Estimates, from a fitted model

Each compound, then its ML-estimated energy of formation [eV/atom]
EuHfS3 = -2.09
Ni4Ge5 = -0.27
MnIn3 = -0.04
K3WO3N = -1.79
Ce2MnAs3 = -1.27
GeW3 = 0.00
Cd2N6 = 0.53
Mg0.38Zn0.62O = -2.29
TlLuS3 = -1.24
Fe2.72Co0.28O4 = -1.66
CaAs4 (space group C2/m) = -0.50
AlH4Mo2O8N = -1.71
CuI2 = -0.23
RbC (space group I4_1/acd) = 0.00
K2PdI4 (space group P4/mmm) = -1.09
EuMn2 = -0.05
SmTe3 = -1.04
Rb3LuP2O8 = -2.91
TbSb3 = -0.67
Cs3N7 = -0.15
ZnP = -0.30
RbCu2Se2 (space group I4/mmm) = -0.62
Ni0.87Ca0.15O2 = -1.08
Er4As6H3C3O18 = -1.96
KNdO2 = -2.93
Pt2TiGe (space group Fm-3m) = -0.74
MnRh3 = -0.20
Li2ZnO2 = -1.98
TlOsF7 = -1.84
MgOsCl6 (space group R-3) = -1.13
Rb2NaLaF6 = -3.57
Ti2Zn17 = -0.16